Calculated results with some random noise added

ordered ferroelectric Hf$_{0.5}$Zr$_{0.5}$O$_{2}$, interstitial F ($\mathrm{F_{i}}$) diffusion, charge state -1; approximate DFT-r2SCAN; migration barrier (along [0 0 1]): 1.14 eV
zincblende gallium antimonide, interstitial Zr ($\mathrm{Zr_{i}}$) diffusion, charge state +1, unpaired electrons: 3; approximate DFT-HSE06 (remark: If the spin changes on the way, to 1 unpaired electrons, the barrier in r2SCAN could be as low as 1.47 eV); migration barrier (in all three dimensions): 1.72 eV